Machine-learning estimates, not calculations

With ML-predicted HSE06, we obtain for Fe substituting for C complexed with a vanadium interstitial defect in 4H-SiC a binding energy (positive if they attract) (between neutral defects) of 2.42 eV.